Estimated by a model fitted to DFT

Fm-3m Ac(110) on P4/mmm BaNb4O6(001) by ML-predicted r2SCAN+rVV10 → interface separation energy 2.3 J/m2
film of Nb3Pt(110) on Rh2O3(001) by ML-predicted r2SCAN+rVV10 (remark: this method failed a lab check: work of separation) → interface separation energy 5.3 J/m2
Zr(0001) coating on ZrO2(101) (tetragonal zirconia structure) by ML-predicted r2SCAN+rVV10 (remark: this method failed a lab check: a work of adhesion's change between two substrates) → work of interfacial separation per unit area 2.2 J/m2
Pm-3m Ba3SnO(110) on Pna21 ZnSiN2(010) by ML-predicted r2SCAN+rVV10 (remark: this method failed a lab check: work of separation) → interface separation energy 1.3 J/m2
film of bcc W(110) on SnTe(100) by ML-predicted r2SCAN+rVV10 (remark: this method failed a lab check: work of separation) → interface separation energy 2.4 J/m2
Pbam Y4C5(010) on P63mc Ru7B3(0001) by ML-predicted r2SCAN+rVV10 → interface separation energy 4.7 J/m2
Fm-3m ThGe(100) on P63/mmc Zr(10-11) by ML-predicted r2SCAN+rVV10 → interface separation energy 2.8 J/m2
Cd(0001) coating on Mo2N(001) (anti-anatase type) by ML-predicted r2SCAN+rVV10 (remark: this method has passed no lab check, and failed one on pairs that react) → work of interfacial separation per unit area 1.9 J/m2
film of hexagonal CdSe(10-10) on TlAgTe(001) by ML-predicted r2SCAN+rVV10 → interface separation energy 0.5 J/m2
film of YCo5(0001) on Ba3V2O8(0001) by ML-predicted r2SCAN+rVV10 (remark: this method failed a lab check: work of separation) → interface separation energy 0.7 J/m2
film of TiSi2(111) [Fddd] on Ca(100) by ML-predicted r2SCAN+rVV10 → interface separation energy 2 J/m2
film of Ir3Si(001) on ScPd3(110) by ML-predicted r2SCAN+rVV10 → interface separation energy 3.8 J/m2
Sr(001) on NbC(110) (rock salt structure) by ML-predicted r2SCAN+rVV10 (remark: this method has passed no lab check, and failed one on pairs that react) → work of interfacial separation per unit area 2.4 J/m2
film of CuGaSe2(101) on KCuO2(110) by ML-predicted r2SCAN+rVV10 → interface separation energy 0.3 J/m2
I4/mmm TiAl3(001) on R-3m PtCoO2(01-12) by ML-predicted r2SCAN+rVV10 → interface separation energy 3.7 J/m2
film of Si(111) on RbHoS2(0001) by ML-predicted r2SCAN+rVV10 → interface separation energy 0.3 J/m2